Machine-learning estimates, not calculations

{"compound": "baddeleyite-type HfO2", "system": "defect pair of Ag on the Hf site and Fe on the Hf site (AgHf–FeHf)", "method": "surrogate HSE", "remark": "shallow levels aren't counted", "(-3/-4) thermodynamic transition level below the conduction band edge [eV]": 3.17}
{"compound": "3C-SiC", "space_group": "F-43m", "system": "Cl on C's site next to O on C's site", "method": "surrogate HSE", "remark": "shallow levels aren't counted", "(+2/+1) thermodynamic transition level below the conduction band edge [eV]": 0.48}
{"compound": "cubic Y2O3", "space_group": "Ia-3", "system": "defect pair of P on the O site and a Cu interstitial defect (P_O–Cu_i)", "method": "surrogate HSE", "remark": "shallow levels aren't counted", "(+6/+4) thermodynamic transition level below the conduction band edge [eV]": 4.12}
{"compound": "diamond cubic Si", "space_group": "Fd-3m", "system": "Ca on Si's site next to interstitial Cr", "method": "ML-estimated HSE", "remark": "shallow levels aren't counted", "(0/-1) thermodynamic transition level below the conduction band edge [eV]": 0.25}